Estimated by a model fitted to DFT

Compound, Functional, Remark, Result
Mo₃B₂ (201) [P4/mbm] on top of V₃B₂ (100) [P4/mbm], ML-predicted r2SCAN+rVV10, -, work of interfacial separation 5 J m⁻²
HfH₂ (101) [I4/mmm] on top of ThRh₃ (100) [Pm3̄m], ML-predicted r2SCAN+rVV10, -, work of interfacial separation 4.5 J m⁻²
Mo (110) [Im3̄m] on top of NdTe (100) [Fm3̄m], ML-predicted r2SCAN+rVV10, -, work of interfacial separation 2.2 J m⁻²
Zr₅Te₆ (101̄0) [P3̄m1] on top of Pt₂Te₃ (0001) [R3̄m], ML-predicted r2SCAN+rVV10, -, work of interfacial separation 0.4 J m⁻²
Ir (111) [Fm3̄m] on top of YGe₃ (010) [Cmcm], ML-predicted r2SCAN+rVV10, -, work of interfacial separation 4.2 J m⁻²
Mo (100) [Im3̄m] on top of BaWO₄ (001) [I4₁/a], ML-predicted r2SCAN+rVV10, this method failed a lab check: work of separation, work of interfacial separation 1.6 J m⁻²
Ca(001) on Sr-ended SrHfO3(010) (orthorhombic perovskite structure), ML-predicted r2SCAN+rVV10, this method failed a lab check: a work of adhesion's change between two substrates, work of separation (WoS) 0.6 J m⁻²
LaSn₃ (111) [Pm3̄m] on top of La (0001) [P6₃/mmc], ML-predicted r2SCAN+rVV10, -, work of interfacial separation 2.1 J m⁻²